Compound & Space group & Case & Theory & Remark & Acceptor level (0/1−) above E$_{v}$ [eV] \\
\hline
CaH$_{2}$P$_{2}$O$_{7}$ & C2/c, No. 15 & N$_{O}$ & ML-r²SCAN with HSE06 band edges & further charges may be stable & 2.68 \\
Ba$_{2}$GaVO$_{6}$ & I4/m, No. 87 & Si$_{V}$ & ML-HSE06 & further charges may be stable & 0.81 \\
HfP$_{2}$S$_{6}$ & Fdd2, No. 43 & F$_{S}$ & ML-HSE06 & further charges may be stable & 1.73 \\
Pb$_{9}$O$_{4}$Br$_{10}$ & P4/n, No. 85 & Va$_{O}$ & ML-r²SCAN+rVV10 with HSE06 band edges & further charges may be stable & 3.15 \\
BaNbSbO$_{6}$ & P-31c, No. 163 & Co$_{Sb}$ & ML-HSE06 & further charges may be stable & 1.45 \\
Be$_{2}$Si$_{6}$Sn$_{4}$GeP$_{16}$ & P1, No. 1 & Va$_{P}$ & ML-DD-RSH-CAM & further charges may be stable & 0.97 \\
SrAlIO$_{6}$ & P312, No. 149 & Va$_{O}$ & ML-HSE06 & further charges may be stable & 4.02 \\
Sr$_{2}$SnO$_{4}$ & Cmce, No. 64 & Li$_{Sr}$ & ML-r²SCAN with HSE06 band edges & further charges may be stable & 1.23 \\
Ag6W3O8(TeO3)4 & C2/c & Nb on W's site & ML-r²SCAN with HSE06 band edges & further charges may be stable & 0.86 \\
BaGa$_{2}$O$_{4}$ & Pnma, No. 62 & Ba$_{Ga}$ & ML-r²SCAN with HSE06 band edges & further charges may be stable & 1.42 \\
ordered WSe$_{0.5}$S$_{1.5}$ & Pm, No. 6 & Se$_{W}$ & ML-DD-RSH-CAM & further charges may be stable & 0.77 \\
RbAuF$_{4}$ & I4/mcm, No. 140 & S$_{F}$ & ML-r²SCAN with HSE06 band edges & further charges may be stable & 3.61 \\
YNbS$_{4}$ & I4$_{1}$/a, No. 88 & Va$_{Nb}$ & ML-r²SCAN with HSE06 band edges & further charges may be stable & 1.10 \\
LiBaAs & P-6m2 & C on As's site & ML-HSE06 & further charges may be stable & 0.93 \\
RbNa2BO3 & Pmmn & Nb on B's site & ML-r²SCAN with HSE06 band edges & further charges may be stable & 4.73 \\
Zn$_{2}$WO$_{4}$ & C2/c, No. 15 & Pa$_{W}$ & ML-r²SCAN with HSE06 band edges & further charges may be stable & 0.28 \\
LaBi$_{3}$Te$_{6}$ & P2$_{1}$/m, No. 11 & Sn$_{Te}$ & ML-r²SCAN+rVV10 with HSE06 band edges & further charges may be stable & 0.33 \\
BiF$_{3}$ & P-31m, No. 162 & Mg$_{Bi}$ & ML-HSE06 & further charges may be stable & 0.74 \\
CaZn(CO3)2 & R-3 & S on O's site & ML-r²SCAN with HSE06 band edges & further charges may be stable & 5.34 \\
MgZn2O3 & Imm2 & Al on Mg's site & ML-r²SCAN with HSE06 band edges & further charges may be stable & 3.69 \\
BaSb$_{2}$F$_{12}$ & P-1, No. 2 & Sn$_{Sb}$ & ML-r²SCAN+rVV10 with HSE06 band edges & further charges may be stable & 3.26 \\
Cs$_{3}$CSeO$_{3}$ & R3c, No. 161 & Si$_{C}$ & ML-r²SCAN with HSE06 band edges & further charges may be stable & 2.73 \\
RhP$_{2}$ & P2$_{1}$/c, No. 14 & Ge$_{P}$ & ML-DD-RSH-CAM & further charges may be stable & 0.00 \\
Ga$_{2}$Al$_{2}$P$_{2}$O$_{9}$ & Pbam, No. 55 & Ga$_{P}$ & ML-r²SCAN with HSE06 band edges & further charges may be stable & 2.71 \\
Ge$_{3}$P$_{4}$ & P31c, No. 159 & Sr$_{Ge}$ & ML-r²SCAN with HSE06 band edges & further charges may be stable & 0.21 \\
BaAl(BO$_{3}$)Cl$_{2}$ & P6$_{3}$/m, No. 176 & Sn$_{B}$ & ML-HSE06 & further charges may be stable & 3.90 \\
GeSi$_{2}$O$_{6}$ & C2/c, No. 15 & Ga$_{Si}$ & ML-r²SCAN with HSE06 band edges & further charges may be stable & 2.31 \\
Ca$_{3}$AlN$_{3}$ & Cmcm, No. 63 & N$_{i}$ & ML-r²SCAN with HSE06 band edges & further charges may be stable & 1.28 \\
TeO$_{2}$ & P2$_{1}$2$_{1}$2$_{1}$, No. 19 & As$_{Te}$ & ML-r²SCAN with HSE06 band edges & further charges may be stable & 1.25 \\
MgAl$_{2}$O$_{4}$ & Fd-3m, No. 227 & Mn$_{Mg}$ & ML-r²SCAN with HSE06 band edges & further charges may be stable & 6.99 \\
K$_{2}$LiBiAs$_{2}$ & Cmce, No. 64 & Va$_{Li}$ & ML-r²SCAN+rVV10 with HSE06 band edges & further charges may be stable & 0.09 \\